Values estimated by a neural network for possibly hypothetical materials (not first-principles results)

Mg5Tl3 (I4/mcm, No. 140) / ML-DFT-r2SCAN / plasma frequency 4.94 eV
Pd8AgSb2 (Immm, No. 71) / ML-DFT-r2SCAN / predicted band gap 0.00 eV
interface of KxAg1−xNbO3 (x = 0.5) with SrTiO3, strained to SrTiO3 (001) / an ML model of a dielectric-dependent hybrid + spin-orbit coupling (remark: this method failed a lab check) / electron barrier from the first layer into the second 0.60 eV
Cd3Se4 (P-42_1m, No. 113) / ML-r2SCAN+rVV10 / mean lattice thermal conductivity with one isotope of each element at 300 K by the Boltzmann equation in r2SCAN 1.83 W/(m K)
Be3Hf gate electrode on Al2O3, interfacial oxygen 7 nm⁻² / ML-DFT-r2SCAN (remark: a learned potential made the glass; this method failed a lab check) / effective work function 3.69 eV
ZrZn/Cd2SeTe (001) Schottky junction / ML-DFT-r2SCAN / interface energy -0.16 J/m²
C14H14CuN4O8 (P-1) / ML-DFT-HSE06 / predicted band gap 3.70 eV
Au5Rh3 (Pmm2, No. 25) / ML-r2SCAN+rVV10 / predicted band gap 0.00 eV
Mo2N/6H-SiC (000-1) Schottky junction / ML-r2SCAN with HSE06 band edges (remark: this method failed a lab check) / electron barrier 1.35 eV
interface of LaYO3 with SrxPb1−xTiO3 (x = 0.5), strained to PrScO3 (001) / an ML model of a dielectric-dependent hybrid + spin-orbit coupling (remark: this method failed a lab check) / hole barrier from the first layer into the second -0.96 eV
Na2HgCa2Te4(001) surface (C2/c, No. 15) / ML-DFT-r2SCAN / ionization energy 4.42 eV
single-layer GaSe in contact with Pd (110) / ML-r2SCAN+rVV10 with HSE06 band edges (remark: this method failed a lab check) / electron barrier 1.19 eV